# Learned estimates of DFT results for known or invented materials

[ML-HSE06+SOC] Al₀.₆₂₅Ga₀.₃₇₅As₀.₆₈₇₅P₀.₃₁₂₅/Al₀.₆₂₅Ga₀.₃₇₅As₀.₈₁₂₅P₀.₁₈₇₅ heterojunction (substrate: Si₀.₅Ge₀.₅(001)) (remark: this method failed a lab check): valence-band edge of Al₀.₆₂₅Ga₀.₃₇₅As₀.₆₈₇₅P₀.₃₁₂₅ above that of Al₀.₆₂₅Ga₀.₃₇₅As₀.₈₁₂₅P₀.₁₈₇₅ = -0.07 eV
[ML-TASK] ordered Cd₀.₇₅Zn₀.₂₅P₂ (P2₁): predicted band-gap energy = 2.05 eV
[ML-r²SCAN+rVV10] CHF₂BrO₄S₂ (P2₁/c): average electron effective mass = 6.3 mₑ
[ML-r²SCAN+rVV10 with HSE06 band edges] fluorite-type CeO₂(111)–Au(001) interface: E_c − E_F at the interface = 0.95 eV